Surrogate-model predictions

Task: estimate the ML-estimated r2SCAN+rVV10 result for copper(111) covered by tetragonal yttrium disilicide (101).
Answer: work of separation 2.41 J/m²